Surrogate-model predictions

Calculations on one Se atom in place of a host N atom and the Be_i defect side by side in wurtzite GaN with ML-predicted HSE06 (remark: shallow levels aren't counted) yield a position of the +3/+1 level above the VBM of 2.83 eV. Calculations on Sc(Zr) diffusing via V(Zr) in the -5 charge state in tetragonal ZrO2 with ML-estimated HSE06 yield a migration barrier of 2.99 eV. With ML-predicted r2SCAN, we obtain for interstitial Pd atoms with charge +2 in garnet Y3Al5O12 a migration energy of 0.94 eV. With ML-predicted HSE06, we obtain for an interstitial C atom and a vacant Al site side by side in wurtzite AlN a binding energy at E_F = the valence band's top of 3.44 eV. Calculations on fluorine replacing an oxygen atom next to niobium on the hafnium site in monoclinic HfO2 with estimated HSE06 yield a binding energy for E_F pinned at mid-gap of -0.31 eV. With estimated r2SCAN, we obtain for the 0 state of Se atom at an interstitial site in YOF (rhombohedral) a migration barrier of 1.29 eV. With estimated HSE06, we obtain for H at an interstitial site as a nearest neighbour of a single C interstitial in zinc-blende GaAs (remark: shallow levels aren't counted) a transition level above valence band (+1/0) of 0.6 eV. Calculations on the 1NN complex of the S-on-O substitution with one Li atom in an interstitial position in hexagonal GeO2 with ML-HSE06 yield a binding energy (positive if they attract) (S_O(+2) + Li_i(+1) → S_O–Li_i(+3)) of -1.14 eV. Calculations on Ge_Sn + V_Sn complex with charge -4 in SnO2 [P42/mnm] (rutile) with estimated r2SCAN yield a migration barrier of 2.41 eV. With estimated HSE06, we obtain for a complex of Mg at a Zr site and a H_i interstitial in HfZrO4 [Pc] (an ordered alloy) a complex binding energy, Mg_Zr(-2) + H_i(-1) → Mg_Zr–H_i(-3) of -0.03 eV. With ML-HSE06, we obtain for As occupying one Si site immediately neighbouring one As atom in place of a host O atom in low quartz (SiO2) a binding energy of the -2 complex of 0.32 eV. Calculations on F on Si's site next to Sc on Si's site in 4H-SiC with ML-estimated HSE06 (remark: shallow levels aren't counted) yield a transition level below conduction band (0/-1) of 0.98 eV. Calculations on an empty Sb lattice site next to Sr at a site normally held by Ga in zinc-blende GaSb with ML-HSE06 yield a fixed-charge binding energy (q = -2) of 0.78 eV. With ML-estimated HSE06, we obtain for Al at a C site next to substitutional Cl on the C sublattice in diamond (C) a binding energy (positive if they attract) (Fermi level at the conduction band's bottom) of 1 eV. With surrogate HSE06, we obtain for the C_Si-Y_Si complex in beta-Si3N4 [P63/m] a fixed-charge binding energy for C_Si(0) + Y_Si(-1) → C_Si–Y_Si(-1) of 0.95 eV. With ML-estimated HSE06, we obtain for the Al_B-As_N complex in cubic BN a fixed-charge binding energy for Al_B(0) + As_N(0) → Al_B–As_N(0) of -0.85 eV.